These calculated values have been blurred a little, so none is exact.

Density functional theory with approximate hybrid DFT (HSE06) puts the trap depth E_c − E_t (+/0) for Al on Ge's site next to P on Ge's site in α-quartz GeO2 (P3121) at 5.0 eV.
Using approximate hybrid DFT (HSE06), we find that the trap depth E_c − E_t (2-/3-) for Mg on Ga's site next to a vacancy of Ga in wurtzite GaN (P63mc) (remark: Mg_Ga–v_Ga can rearrange into a lower defect) is about 0.67 eV.
This section concerns N on S's site next to Ta on Mo's site in 2H-MoS2 (P63/mmc), whose trap depth E_c − E_t (0/-) in approximate hybrid DFT (HSE06) is 1.24 eV.
With exchange and correlation described by approximate hybrid DFT (HSE06), the trap depth E_c − E_t (+/0) for C on B's site next to N on B's site in h-BN (P63/mmc) is about 2.59 eV.
Turning to the niobium–oxygen complex (Nb(Zr)–O(i)) in monoclinic ZrO2 (P21/c, monoclinic) (remark: Nb_Zr–O_i(+1) is lower with its parts further apart), the approximate hybrid DFT (HSE06) trap depth E_c − E_t (+/-) amounts to 3.5 eV.
For reference, the approximate hybrid DFT (HSE06) trap depth E_c − E_t (2+/0) for the calcium–gallium complex (Ca(Ga)–Ga(i)) in wurtzite GaN (P63mc, hexagonal) is about 0.07 eV.
What does approximate hybrid DFT (HSE06) give for the trap depth E_c − E_t (0/2-) of the gallium–copper complex (Ga(Si)–Cu(i)) in alpha-quartz SiO2 (remark: the host may rearrange around Ga_Si–Cu_i(-2))? about 1.30 eV.
The approximate hybrid DFT (HSE06) result for the trap depth E_c − E_t (0/-) of the fluorine–zirconium complex (F(O)–Zr(Sc)) in cubic Sc2O3 is 0.5 eV.
The trap depth E_c − E_t (0/-) that approximate hybrid DFT (HSE06) assigns to the germanium–hafnium complex (Ge(Si)–Hf(Si)) in quartz (SiO2) (P3221, trigonal) is 1.27 eV.
Density functional theory with approximate hybrid DFT (HSE06) puts the trap depth E_c − E_t (+/0) for the yttrium–yttrium complex (Y(Al)–Y(Al)) in sapphire (Al2O3) at 7.8 eV.
